Estimates, from a fitted model

For each compound: ML-estimated polycrystalline bulk modulus [GPa]; ML-estimated thermal conductivity k [W/m·K]; ML-estimated enthalpy of formation [eV/atom]; ML-estimated volume per atom [Å³]
AlOF 156 25.0 -3.73 9.6
Ni<sub>2</sub>Mo<sub>3</sub>C<sub>0.48</sub>N<sub>0.52</sub> 340 9.8 -0.17 12.1
ordered GeTe<sub>0.5</sub>S<sub>0.5</sub> 38.7 1.02 -0.24 24
RhRuSi 240 9.1 -0.61 13.1
thionyl chloride 6.5 1.36 -0.58 25
NNi<sub>2</sub>W<sub>3</sub> 372 12.0 -0.18 12.1
platinum hydride 215 45.2 0.09 8.8
Bi<sub>2</sub>SSe<sub>2</sub> 44.0 1.07 -0.32 28